Machine-learning estimates for materials that may not exist

According to ML-DFT-r2SCAN, hexagonal CaAl$_{3}$O (space group P6$_{3}$/mmc, hexagonal) has an incompressibility of 79 GPa.